Rough figures, taken from calculations and perturbed at random

compound & space group & system & method & remark & result \\
\hline
wurtzite ZnO & P63mc & Co hopping between interstitial positions, 2+ charge state, unpaired electrons: 3 & approximate r²SCAN & - & migration barrier within the (0 0 1) plane 0.29 eV \\
zircon (ZrSiO4) & - & pair made of a N substitutional on O and an Al substitutional on Si & approximate HSE06 & Al_Si–N_O(+4) has rearranged away from the named sites & transition level (4+/3+) above Ev 1.04 eV \\
monoclinic HfO2 & P21/c & pair made of a C substitutional on O and a C substitutional on O & approximate HSE06 & a level of C_O–C_O may be missing & acceptor level (0/-) above Ev 4.58 eV \\
fluorite-type CoSi2 & Fm-3m & Co-vacancy-assisted migration of Co-site Cu & approximate r²SCAN & - & 3D migration barrier 2.79 eV \\
bixbyite Sc2O3 & Ia-3 & Zr hopping between interstitial positions, 2+ charge state & approximate r²SCAN & - & 3D migration barrier 1.48 eV \\
ordered Hf0.5Zr0.5O2 & Pc & pair made of a W substitutional on Hf and a Sr substitutional on Hf, an ordered alloy & approximate HSE06 & the host may rearrange around Sr_Hf–W_Hf(+3); the host may rearrange around Sr_Hf–W_Hf(+2) & triple donor level (3+/2+) above Ev 0.87 eV \\
wurtzite AlN & P63mc & pair made of the Al vacancy and a Ca substitutional on Al & approximate HSE06 & the host may rearrange around Ca_Al–v_Al(-1); Ca_Al–v_Al can rearrange into a lower defect & double acceptor level (-/2-) above Ev 2.64 eV \\
sinoite (Si2N2O) & - & pair made of the N vacancy and a C substitutional on N & approximate HSE06 & C_N–v_N can rearrange into a lower defect; at or just beyond a band edge in HSE06 & triple acceptor level (2-/3-) above Ev 7.19 eV \\